Output of a DFT surrogate for possibly hypothetical materials (not first-principles results).

[ML-DFT-r2SCAN] LaMoSbO6 (space group P21/m), neutral vacant O site, O-rich: formation energy = 4.04 eV
[ML-DFT-r2SCAN] GeIrTe (space group P21): static dielectric constant = 25.4
[ML-DFT-r2SCAN] BaGe2 (space group P-3m1), single Ge ↔ Ba site swap, charge: 0: energy to exchange two nearby atoms = 3.97 eV
[ML-GW (G0W0@r2SCAN)] Y2SSeF2 (space group R-3m): estimated band gap = 4.10 eV
[ML-r2SCAN+rVV10 with HSE06 band edges] Zn(0001) coating on anatase-structured TiO2(101): electron barrier = 0.17 eV
[ML-DFT-HSE06] Al4W5ReO24 (space group P1): formation energy = -2.34 eV per atom
[ML-DFT-r2SCAN] V2Rh (space group I4/mmm): mean linear thermal expansion at 300 K = 7.9 ppm/K
[ML-DFT-r2SCAN] Cs3TlAs3S4N (space group Pnma), at 300 K: isotopically pure lattice thermal conductivity = 0.300 W/(m K)
[ML-r2SCAN+rVV10] amorphous La53Si29B18 oxide (remark: a learned potential made the glass): Young's modulus = 74 GPa
[ML-DFT-r2SCAN] a-SiO2/a-HfO2 heterostructure with a ternary oxide interlayer of 50 cation% Ce and 50 cation% Dy (remark: a learned potential made the glass; this method failed a lab check; the HfO2 is largely crystalline): threshold shift = -0.445 V
[ML-r2SCAN+rVV10 with HSE06 band edges] monolayer GeS on HfTe2 (remark: this method failed a lab check): electron barrier = 1.72 eV
[ML-r2SCAN+rVV10] Be3MnSe4 (space group Pmn21): shear modulus = 38.3 GPa
[an ML model of the study of adsorption in HSE06 (starting from r2SCAN+rVV10's structures)] Li8Ni5B4(150) surface (space group Cmcm): adsorption energy of S by HSE06 = -2.64 eV
[ML-DFT-HSE06] Na2ZnCl4 (space group Fd-3m): estimated band gap = 5.49 eV
[ML-DFT-r2SCAN] Br in Pt at 900 K: free energy of segregation to grain boundaries = -0.91 eV
[ML-DFT-r2SCAN] BaFe2AsN (space group Cmcm), single As ↔ Fe site swap, charge: 0: energy to exchange two nearby atoms = 3.83 eV
[an ML model of a dielectric-dependent hybrid + SOC] LaScO3/YxBi1−xScO3 (x = 0.5) (substrate: SrTiO3(001)) (remark: this method failed a lab check): hole barrier from the first layer into the second = -0.99 eV
[ML-r2SCAN+rVV10] Sr2SbBr (space group R-3c): formation energy = -1.71 eV per atom
[ML-r2SCAN+rVV10 with HSE06 band edges] R-3m BaNiF6(11-20) with an I-42d CuInS2(110) overlayer: valence offset (film less substrate) = 3.00 eV
[ML-DFT-r2SCAN] MnPt4Ge (space group P4/nmm): formation energy = -0.47 eV per atom
[ML-DFT-r2SCAN] CsNb6S8 (space group P-6): phonon-limited resistivity at 300 K = 203 μΩ cm
[ML-r2SCAN+rVV10] La4In2PN5 (space group C2/c): bulk modulus = 97 GPa
[ML-G0W0 with spin-orbit coupling] AgZn3GaS5 (space group P1): estimated band gap = 3.11 eV
[ML-r2SCAN+rVV10, without spin-orbit coupling, averaged at 300 K, over all directions] LiAgSc2O4 (space group P2/m): mean hole mass = 1.63 mₑ
[ML-DFT-r2SCAN] Ba2AlCl6F (space group P1): mean lattice thermal conductivity with one isotope of each element at 300 K by the Boltzmann equation in r2SCAN = 0.55 W/(m K)
[ML-DFT-HSE06] CaTa2O(P4O13)(P2O7) (space group C2/m): estimated band gap = 4.79 eV
[ML-DFT-HSE06] CaIn2O4 (space group Fd-3m), Sn at the In position (remark: further charges may be stable): transition level above valence band (+1/0) = 3.57 eV
[ML-DFT-r2SCAN] Si0.59La0.21Al0.2O1.175N0.413 glass (remark: a learned potential made the glass): static dielectric constant = 10.5
[ML-r2SCAN+rVV10 with HSE06 band edges] Fm-3m Pb(111) contact on R-3c CaCO3(10-14) (remark: this method failed a lab check): electron barrier = 3.22 eV
[ML-DFT-r2SCAN] Mg3ZnReBi3O12 (space group P-1): formation energy = -1.94 eV per atom
[ML-DFT-r2SCAN] LaAu2Zn2(001) surface (space group P4/nmm): work function = 3.70 eV
[ML-DFT-HSE06] Ge0.62Ti0.38O1.24N0.507 glass (remark: a learned potential made the glass): estimated gap with tail states = 3.17 eV